La2O2Se (C2) / ML-r²SCAN / orientation-averaged linear expansion coefficient α(300 K) 9.6 ppm/°C
tetragonal Bi₉VO₁₆ (#85) / ML-r²SCAN / orientation-averaged linear expansion coefficient α(300 K) 13.0 ppm/°C
cubic Co₃Sn₄Ge₃ (#229) / ML-r²SCAN / orientation-averaged linear expansion coefficient α(300 K) 15.9 ppm/°C
rhombohedral B₁₂O₁₅P₂ (#155) / ML-r2SCAN, quasi-harmonic to first order / direction-averaged linear expansion coefficient α_L(300 K) computed with the r2SCAN functional 8.9 ppm/°C
Zn3SiO5 (R3m) / ML-r2SCAN, quasi-harmonic to first order / direction-averaged linear expansion coefficient α_L(300 K) computed with the r2SCAN functional 2.8 ppm/°C
Ta2CoAu (P4mm) / ML-r2SCAN, quasi-harmonic to first order / direction-averaged linear expansion coefficient α_L(300 K) computed with the r2SCAN functional 7.9 ppm/°C
CaPt2Ge2 (I4/mmm) / ML-r²SCAN / orientation-averaged linear expansion coefficient α(300 K) 14.1 ppm/°C
NdRuCoSi2 (I-4m2) / ML-r2SCAN, quasi-harmonic to first order / direction-averaged linear expansion coefficient α_L(300 K) computed with the r2SCAN functional 7.8 ppm/°C
hexagonal La₈ZnCo₂N₂ (#186) / ML-r2SCAN, quasi-harmonic to first order / direction-averaged linear expansion coefficient α_L(300 K) computed with the r2SCAN functional 10.6 ppm/°C
orthorhombic Y₃Fe₃Si₁₅C₂ (#69) / ML-r2SCAN, quasi-harmonic to first order / direction-averaged linear expansion coefficient α_L(300 K) computed with the r2SCAN functional 7.8 ppm/°C
orthorhombic K₂NaAlO₃ (#67) / ML-r²SCAN / orientation-averaged linear expansion coefficient α(300 K) 19.1 ppm/°C
cubic ordered In₀.₈₇₅Ga₀.₁₂₅As (#216) / ML-r2SCAN+rVV10 / orientation-averaged linear expansion coefficient α(300 K) 5.3 ppm/°C
tetragonal Gd₂MoO₆ (#142) / ML-r²SCAN / orientation-averaged linear expansion coefficient α(300 K) 10.2 ppm/°C
Hf4ZrC5 (I4/m) / ML-r²SCAN / orientation-averaged linear expansion coefficient α(300 K) 5.7 ppm/°C
MnV3Fe4CoB11 (P1) / ML-r2SCAN, quasi-harmonic to first order / direction-averaged linear expansion coefficient α_L(300 K) computed with the r2SCAN functional 6.9 ppm/°C
monoclinic KTiW₂C₁₀ (#13) / ML-r2SCAN, quasi-harmonic to first order / direction-averaged linear expansion coefficient α_L(300 K) computed with the r2SCAN functional 8.1 ppm/°C
hexagonal CoNb₂N₃ (#189) / ML-r2SCAN, quasi-harmonic to first order / direction-averaged linear expansion coefficient α_L(300 K) computed with the r2SCAN functional 6.5 ppm/°C
triclinic Al₇ZrW₄N₁₆ (#2) / ML-r2SCAN, quasi-harmonic to first order / direction-averaged linear expansion coefficient α_L(300 K) computed with the r2SCAN functional 3.9 ppm/°C
orthorhombic Rh₄InSn₃ (#44) / ML-r2SCAN, quasi-harmonic to first order / direction-averaged linear expansion coefficient α_L(300 K) computed with the r2SCAN functional 10.4 ppm/°C
tetragonal IrPt₈ (#139) / ML-r2SCAN, quasi-harmonic to first order / direction-averaged linear expansion coefficient α_L(300 K) computed with the r2SCAN functional 8.8 ppm/°C
monoclinic Al₃Zn₃Pt (#11) / ML-r²SCAN / orientation-averaged linear expansion coefficient α(300 K) 15.3 ppm/°C
Sr3Mg4Au2 (I4) / ML-r2SCAN, quasi-harmonic to first order / direction-averaged linear expansion coefficient α_L(300 K) computed with the r2SCAN functional 18.9 ppm/°C
orthorhombic La₃GaO₆ (#36) / ML-r2SCAN, quasi-harmonic to first order / direction-averaged linear expansion coefficient α_L(300 K) computed with the r2SCAN functional 9.2 ppm/°C
monoclinic SrPdSn₂O₆ (#4) / ML-r2SCAN, quasi-harmonic to first order / direction-averaged linear expansion coefficient α_L(300 K) computed with the r2SCAN functional 6.8 ppm/°C
LaTa15Ge2Pb9 (P63) / ML-r²SCAN / orientation-averaged linear expansion coefficient α(300 K) 8.5 ppm/°C
TaMoCo4 (P-31m) / ML-r2SCAN, quasi-harmonic to first order / direction-averaged linear expansion coefficient α_L(300 K) computed with the r2SCAN functional 8.0 ppm/°C
hexagonal ZrNbB₄ (#191) / ML-r²SCAN / orientation-averaged linear expansion coefficient α(300 K) 5.6 ppm/°C
monoclinic Cs₂SnSe₃ (#12) / ML-r2SCAN+rVV10, quasi-harmonic to first order / direction-averaged linear expansion coefficient α_L(300 K) computed with the r2SCAN functional 27.1 ppm/°C
hexagonal InWN₂ (#194) / ML-r2SCAN, quasi-harmonic to first order / direction-averaged linear expansion coefficient α_L(300 K) computed with the r2SCAN functional 7.9 ppm/°C
rhombohedral In₂SbTe₃Se₇ (#166) / ML-r2SCAN, quasi-harmonic to first order / direction-averaged linear expansion coefficient α_L(300 K) computed with the r2SCAN functional 17.4 ppm/°C
CdH26C26I2N10 (P-1) / ML-r2SCAN, quasi-harmonic to first order / direction-averaged linear expansion coefficient α_L(300 K) computed with the r2SCAN functional 23.3 ppm/°C
rhombohedral TiHfO₃ (#161) / ML-r2SCAN, quasi-harmonic to first order / direction-averaged linear expansion coefficient α_L(300 K) computed with the r2SCAN functional 5.6 ppm/°C